Machine-learning estimates for possibly hypothetical materials

[ML-r2SCAN and r2SCAN+rVV10] SrLaAuSe3 [R3]: static dielectric constant ε_0 = 16.6
[ML-r2SCAN and r2SCAN+rVV10] CdFe2Cu2SiTe4Se3 [C2/m, #12]: static dielectric constant ε_0 = 13.5